A fitted model's guesses for possibly hypothetical materials:

| compound | space group | theory | Debye velocity [km s⁻¹] |
|---|---|---|---|
| B6 Mo1 Ni29 Si15 Zn5 | Cmm2, no. 35 | ML-r2SCAN | 3.96 |
| Ge2 La5 Sb1 | I4/mmm, no. 139 | ML-r2SCAN | 2.24 |
| Ga1 Hf5 Os4 Ru2 | Immm, no. 71 | ML-r2SCAN | 3.02 |
| Bi2 In1 Te4 | I4̄2d, no. 122 | ML-r2SCAN+rVV10 | 1.38 |